Read every value below as a machine-learned estimate of what the stated method would give, not as a calculation or measurement. Some random noise has been added.

For a system consisting of the interface between Fe(110) and Al-terminated LiAlO2(101) containing H at an areal density of 4.8 nm^-2 (remark: not checked against measurements), the surrogate DFT (r2SCAN) relaxed work of separation (cost per unit area of detaching the film, with the impurity on the more favourable face) is about 1.4 J m⁻².
Estimated work of adhesion (energy per area to part the interface into relaxed surfaces, leaving the impurity where the energy is lower) for Ag(111) bonded to LaInO3(010) with N at 1/3 monolayer coverage in between (remark: not checked against measurements) (surrogate DFT (r2SCAN)): about 0.7 J m⁻².
The predicted association energy (neutral pair from neutral constituents, positive if bound) for an arsenic–iron defect pair (AsGe–FeGe) in zincblende SiGe (F-43m, No. 216, ordered alloy phase), using surrogate hybrid DFT (HSE06), is 1.7 eV.
What does surrogate DFT (r2SCAN) give for the bulk-to-interface transfer energy (dopant energy at the best interface site minus that in the semiconductor) of the Ta_i defect at the interface of SiGe(001) with an overlayer of Hf5Ge3 (remark: an idealized interface)? -2.8 eV.
